Surrogate-model predictions

| crystal | symmetry | system | functional | remark | result |
|---|---|---|---|---|---|
| SiGe, ordered as zinc blende (the real alloy is random) | - | one Li atom in an interstitial position paired with a single P atom replacing Si at nearest-neighbour distance | surrogate HSE06 | - | binding energy for P_Si(+1) + Li_i(+1) → P_Si–Li_i(+2) -0.4 eV |
| orthorhombic Si2N2O | - | complex of a P_O substitution and an extra, interstitial Cu atom | ML-HSE06 | shallow levels aren't counted | transition level above valence band (+2/+1) 0.43 eV |
| diamond (C) | - | interstitial Mn atom and an extra Be atom between lattice sites on neighbouring sites | surrogate HSE06 | - | binding energy (Fermi level at mid-gap) 1.21 eV |
| cubic In2O3 | - | Sn at a site normally held by In and Se on the O sublattice side by side | ML-predicted HSE06 | shallow levels aren't counted | +7/+5 charge-state transition energy above the VBM 0.29 eV |
| wurtzite ZnO | - | Ca on Zn's site next to interstitial F | estimated HSE06 | shallow levels aren't counted | transition level above valence band (+1/0) 0.11 eV |
| zinc-blende ZnS | - | nearest-neighbor pair of the Zn vacancy and substitutional Ti on the Zn sublattice | estimated HSE06 | - | binding energy with pair and constituents neutral 3.55 eV |
| zinc-blende InP | - | nearest-neighbor pair of a Zr atom occupying an In site and Mn at an In site | ML-predicted HSE06 | - | neutral binding energy 1.21 eV |
| 2H-MoS2 | P63/mmc | Ta on Mo's site next to interstitial vanadium (V, which isn't a vacancy) | estimated HSE | shallow levels aren't counted | (+/0) level relative to the valence band maximum 1.23 eV |
| TiO2 | - | Ge(i) [+2], anatase | ML-estimated r2SCAN | - | diffusion barrier 1.13 eV |
| β-Si3N4 | - | La on Si's site next to interstitial Cr | ML-predicted HSE06 | shallow levels aren't counted | transition level above valence band (+2/+1) 0.89 eV |
| monoclinic HfO2 | - | nearest-neighbour configuration of interstitial Cu and interstitial Mn | ML-predicted HSE06 | shallow levels aren't counted | 0/-2 thermodynamic level (from VBM) 5.07 eV |
| 3C-SiC | F-43m | nearest-neighbour configuration of a single Zn atom replacing C and one Ga atom in place of a host C atom | ML-estimated HSE06 | shallow levels aren't counted | position of the -1/-2 level above the VBM 1.91 eV |
| α-quartz SiO2 | - | nearest-neighbor pair of a Li atom occupying a Si site and Li at a Si site | estimated HSE06 | - | pair binding energy (Li_Si(-3) + Li_Si(-3) → Li_Si–Li_Si(-6)) -3.69 eV |
| bulk hexagonal BN | - | Cu at an interstitial site paired with the Ba_B substitutional defect at nearest-neighbour distance | ML-predicted HSE06 | - | binding energy of the pair in charge state +2 0.73 eV |
| CuAu-I ordered InGaAs2 | P-4m2 | nearest-neighbor pair of a missing indium atom and the arsenic vacancy, an ordered alloy | ML-predicted HSE06 | - | equilibrium binding energy at the valence band's top 1.41 eV |
| bulk 2H-WSe2 | - | nearest-neighbour configuration of As substituting for W and interstitial Cu | ML-HSE06 | - | binding energy when E_F lies at mid-gap 0.65 eV |
| fluorite CeO2 | - | nearest-neighbor pair of substitutional zirconium on the cerium sublattice and titanium replacing a cerium atom | estimated HSE06 | shallow levels aren't counted | transition level above valence band (0/-1) 3.21 eV |
| diamond-cubic Ge | - | nearest-neighbour pair of one Co atom in an interstitial position and a single H interstitial | surrogate HSE06 | - | binding energy of the neutral pair 1.5 eV |
| c-Si | - | C_Si-Co_i complex | estimated HSE06 | shallow levels aren't counted | energy of the +1/0 transition above the valence band top 0.9 eV |
| θ-Al2O3 | - | nearest-neighbor pair of interstitial copper and an extra, interstitial carbon atom | ML-HSE06 | shallow levels aren't counted | depth of the +1/0 level below the CBM 2.39 eV |
| rhombohedral LaAlO3 | - | Pt atom at an interstitial site [+2] | ML-predicted r2SCAN | - | migration barrier 2.37 eV |
| GaN | - | interstitially diffusing F in charge state +1, wurtzite | ML-predicted r2SCAN | - | migration barrier 1.78 eV |
| monoclinic Ga2O3 | - | nearest-neighbor pair of Na substituting for Ga and a Na_Ga substitution | ML-predicted HSE06 | shallow levels aren't counted | position of the -1/-2 level above the VBM 1.84 eV |
| AlN | P63mc | migration of interstitial Fe, wurtzite, charge +3 | surrogate HSE06 | - | migration enthalpy 2.14 eV |